Estimates, from a fitted model

For each compound: ML-estimated elastic stiffness constant C11 [gigapascals]; ML-estimated bulk modulus [gigapascals]
Ba5 F1 O12 Sb3, 118, 80
PtH, 287, 215
Tc₀.₇₅W₀.₂₅, 450, 296
NbRuV, 362, 237
MnGaCu2, 123, 108
Sn₀.₉Hg₀.₁, 65, 49.0
Fe₀.₈Mn₀.₂, 197, 140
Si1 Ta3, 336, 210